README: all listed values are machine-learned estimates of what the stated method would give and should not be cited as calculations or measurements. Some random noise has been added.

What does ML-estimated r2SCAN give for the segregation energy (minimum dopant energy over interface sites minus its energy within the semiconductor) of the Zn interstitial in the interfacial region of Ni3Si/Ge(001) (remark: an idealized interface)? about -2.6 eV.
Question: For W(110) in contact with rock salt-type TaN(001) across an interface containing 8.3e14 B atoms per square centimetre (remark: not checked against measurements), what is the work of separation in ML-estimated r2SCAN? Answer: 3.4 J/m2.
The ML-estimated HSE06 pair binding energy (neutral charge states, negative if unbound) for Se on the Ge sublattice and Cd on a host lattice site in adjacent positions in the Ge (Fd-3m) lattice is 2.23 eV.
The value we adopt for the ML-estimated HSE06 defect-pair binding energy of a pair of adjacent defects in BeO (P63mc) comprising the Li_i defect and a single Bi atom replacing O (remark: all defects neutral) is about 3.05 eV.
The ML-estimated HSE06 functional places the neutral-pair binding energy (positive when the pair is more stable than its separate neutral parts) for a complex of S occupying one O site and Se at a site normally held by O at nearest-neighbour separation in θ-Al2O3 at about -1.15 eV.
For reference, the ML-estimated r2SCAN relaxed separation work (lower of the values for leaving the impurity on the film or on the substrate) for the interface between Cu(001) and ruthenium diboride-type RuB2(110) containing 3.4 F atoms per square nanometre (remark: not checked against measurements) is 1.7 J/m².
In the ML-estimated r2SCAN+rVV10 description of Au(111) on Ti-ended TiB2(0001) (aluminium diboride structure) with C at a coverage of 1.14 ML where the two meet (remark: this method has passed no lab check, and failed one on pairs that react), the work of separation is 1.2 J/m².
This section concerns Al substituting for Ge sitting between the ScSi film and the Ge(110) surface (remark: an idealized interface), whose segregation energy (dopant energy at the best interface site minus that inside the semiconductor) in ML-estimated r2SCAN is -0.44 eV.
ML-estimated r2SCAN+rVV10 | Cu(111) bonded to Si-ended La2SiO5(010) (X1 oxyorthosilicate structure) with C at a dose of 4.0e14 cm^-2 in between (remark: this method failed a lab check: a work of adhesion's change between two substrates) | work of separation | 0.85 J/m2
The ML-estimated r2SCAN value of the segregation energy (energy change on moving the dopant from inside the semiconductor to its most stable interface site) for amorphous Hf0.6Mg0.4O1.6 on Si(001) with the Mn_i defect at the interface (remark: an idealized interface; a learned potential made the glass) is about 0.19 eV.
ML-estimated r2SCAN+rVV10 | Sn(100) on rock salt-type NbN(001) with H at an areal density of 12.4 nm^-2 trapped beneath the film (remark: this method has passed no lab check, and failed one on pairs that react) | work of separation (relaxed separated slabs minus the joined interface, per unit area, with the impurity on its preferred side) | about 1.0 J/m²
Q: What is the ML-estimated HSE06 complex binding energy (sum of the two neutral formation energies minus that of the neutral pair) for the F-on-S substitution directly beside C on the S sublattice in ZnS? A: 3.4 eV.
